formula	theory	remark	E_c(second layer) - E_c(first layer) [eV]
junction between In₀.₄₃₇₅Al₀.₅₆₂₅Sb and AlAs₀.₁₂₅Sb₀.₈₇₅, strained to InAs (110)	ML-HSE06 + SOC	this method failed a lab check	0.12
junction between AlAs₀.₉₃₇₅Sb₀.₀₆₂₅ and GaAs₀.₆₂₅P₀.₃₇₅, strained to AlAs₀.₉₃₇₅P₀.₀₆₂₅ (001)	ML-HSE06 + SOC	this method failed a lab check	0.14
junction between In₀.₃₇₅Al₀.₀₆₂₅Ga₀.₅₆₂₅P and GaAs, strained to GaAs (110)	ML-HSE06 + SOC	this method failed a lab check	-0.26
junction between In₀.₅Al₀.₃₁₂₅Ga₀.₁₈₇₅As and GaSb, strained to Ge (001)	ML-HSE06 + SOC	this method failed a lab check	0.30
CdS0.0625Se0.9375/GaSb on InAs(001)	ML-HSE06 + SOC	this method failed a lab check	0.68
junction between In₀.₉₃₇₅Al₀.₀₆₂₅As and MgSe₀.₆₈₇₅Te₀.₃₁₂₅, strained to InP (001)	ML-HSE06 + SOC	this method failed a lab check	1.19
junction between In₀.₃₁₂₅Al₀.₆₈₇₅N and Al₀.₈₁₂₅Ga₀.₁₈₇₅N, strained to GaN (10−10)	ML-HSE06 + SOC	this method failed a lab check	1.08
InAs/In0.125Ga0.875Sb on In0.875Al0.125As(001)	ML-HSE06 + SOC	this method failed a lab check	0.88